Machine-learning estimates, not calculations

beta-Ga2O3 [C2/m], substitutional In on the Ga sublattice beside a Ba_Ga substitution by estimated HSE06 -> binding energy (positive if they attract) (Ba_Ga(0) + In_Ga(0) → Ba_Ga–In_Ga(0)) 0.06 eV
monoclinic ZrO2, Ba on Zr's site next to Sb on Zr's site by ML-estimated HSE06 -> binding energy, neutral complex from neutral partners 2.8 eV
α-quartz SiO2, Nb on the Si site paired with a Cu interstitial by ML-HSE06 -> binding energy (positive if they attract) (Nb_Si(-1) + Cu_i(-1) → Nb_Si–Cu_i(-2)) 0.29 eV
zinc-blende SiGe, nearest-neighbor pair of carbon in place of one silicon atom and bismuth on the silicon site, an ordered alloy by ML-estimated HSE06 -> binding energy for all-neutral constituents 0.25 eV
Si, W interstitial in the +1 charge state, diamond-cubic by ML-r2SCAN -> hopping barrier for long-range diffusion 1.74 eV
HfO2 [Pca21], Pd interstitial with charge 0, polar orthorhombic by surrogate r2SCAN -> energy barrier for diffusion (excluding formation) 1.21 eV
AlN [P63mc], -5 state of K on Al moving with a neighbouring V_Al, wurtzite by ML-estimated HSE06 -> migration barrier 2.77 eV
cubic diamond (C), extra, interstitial Mn atom next to a Na_i interstitial by surrogate HSE06 (remark: shallow levels aren't counted) -> +3/+2 ionization level above the VBM 0.94 eV